Output of a DFT surrogate for possibly hypothetical materials:

When C24H28CaLiN8S4 (C2) is calculated with ML-r²SCAN+rVV10, the predicted band gap is 1.04 eV.

When SrTl3Co4O12 (Im-3) is calculated with ML-r²SCAN+U, the predicted band gap is 0.00 eV.

We ran ML-r2SCAN on Ca2Sc2Ga5Sn3Au4 (P-4m2) and found that its predicted band gap is 0.00 eV.

When Y2V12InW6O18 (P4) is calculated with ML-r2SCAN, the predicted band gap is 0.00 eV.

When Sr2Nd3Y4Pt9 (P-3m1) is calculated with ML-r2SCAN (remark: 4f levels left out), the predicted band gap is 0.00 eV.

When K2Hg3Ge2S8 (Aea2) is calculated with ML-r²SCAN+rVV10, the predicted band gap is 1.82 eV.

We ran ML-OFR2 on IrPd3Pt4P4 (P-43m) and found that its predicted band gap is 0.00 eV.

We ran ML-PBEsol on Sr2SnIrO6 (P21/c) and found that its predicted band gap is 0.00 eV.